Approximate values from a learned model for known or invented materials:

ML-hybrid DFT (HSE06) run on monoclinic C8H5BrO3 (space group P21/c) finished: heat of formation = -0.26 eV atom⁻¹
ML-DFT (r2SCAN) run on orthorhombic Sc3Pd3In (space group Cmcm) finished: estimated band gap = 0.00 eV
ML-DD-RSH-CAM run on orthorhombic Mg2ZnSe2Te (space group Cmc21), Te vacancy defect (VTe) (remark: further charges may be stable) finished: (−/0) acceptor level above the valence band = 3.27 eV
ML-r2SCAN+rVV10 run on Pnma CaZrO3(001) on Pm-3m TlCl(110) (remark: this method failed a lab check) finished: interfacial work of separation = 0.93 J/m2